# Values estimated by a neural network for possibly hypothetical materials

Task: estimate the ML-HSE06+SOC result for InAlP (93.75% In)/AlAs on a (110) InP substrate (remark: this method failed a lab check).
Answer: valence band offset ΔEv (positive if lower in AlAs) -0.1 eV

Q: What does ML-HSE06+SOC give for InAlAs (31.25% In)/GaAsSb (25% Sb) on a (001) InP substrate (remark: this method failed a lab check)?
A: The valence band offset ΔEv (positive if lower in GaAs0.75Sb0.25) is -0.6 eV.

Q: What does ML-HSE06+SOC give for In0.25Al0.4375Ga0.3125As0.5P0.5/GaAs on a (001) InP substrate (remark: this method failed a lab check)?
A: The valence band offset ΔEv (positive if lower in GaAs) is -0.4 eV.

Q: What does ML-HSE06+SOC give for ZnSe/InAlP (93.75% In) on a (001) AlP substrate (remark: this method failed a lab check)?
A: The valence band offset ΔEv (positive if lower in In0.9375Al0.0625P) is -0.5 eV.